Wherever a method is named below, the value is a machine-learned estimate of what it would give, not a calculation or measurement. Some random noise has been added.

The table lists the ML-estimated r²SCAN work of separation for Au(001) on IrO2(110) with S at 8.8 atoms per nm² where the two meet (remark: not checked against measurements) as 0.5 J m-2.
We consider Sc at a substitutional site neighboring vanadium at a substitutional site in Si (silicon), for which the ML-estimated HSE06 binding energy (neutral pair from neutral constituents, positive if bound) is about 3.3 eV.
Turning to the defect in diamond cubic Si (Fd-3m) made by adding the Zn_i defect to a cluster of three Se substituted next to a vacancy (remark: all defects neutral), the ML-estimated HSE06 stepwise interstitial binding energy amounts to 2.7 eV.
Next is the Mo (bcc)/Si(001) interface with an extra Ag atom between lattice sites (remark: an idealized interface), where ML-estimated r²SCAN puts the best-site segregation energy (interface minus semiconductor interior) at about -2.0 eV.
Our ML-estimated HSE06 estimate of the binding energy (positive if they attract) (between neutral defects) for the Mnᵢ–Zr_Si complex in zinc-blende SiGe (alloy in an ordered configuration) is about 0.90 eV.
For a layer of Nb(110) on a substrate of HfSi(210) with F at an areal density of 8.5 nm^-2 sandwiched between them (remark: this method has passed no lab check, and failed one on pairs that react), the ML-estimated r²SCAN+rVV10 work of adhesion (energy per area to part the interface into relaxed surfaces, leaving the impurity where the energy is lower) is 1.3 J m-2.
Within the ML-estimated r²SCAN+rVV10 approximation, the work of separation (relaxed, with the impurity staying on whichever surface gives the lower energy) for the Cu(001)/Sb2O3(100) interface with 11.3 atoms/nm² of N (remark: this method failed a lab check: a work of adhesion's change between two substrates) takes the value 0.38 J m-2.
Next is N substituting for Si at the interface between NbCo2Ga and Si(001) (remark: an idealized interface), where ML-estimated r²SCAN puts the dopant segregation energy (positive if the dopant prefers the semiconductor interior to every interface site) at about -2.4 eV.
We report the ML-estimated HSE06 interstitial binding energy (relative to the existing neutral cluster and a distant neutral interstitial, positive if bound) for interstitial Mn bound to a complex of one vacancy and four Zn on adjoining lattice sites in diamond-cubic germanium (Fd-3m, No. 227) as 1.85 eV.
Result for the Ru interstitial at the amorphous Tb2O3/Si(001) interface (remark: an idealized interface; a learned potential made the glass), ML-estimated r²SCAN level, bulk-to-interface segregation energy: -0.69 eV.
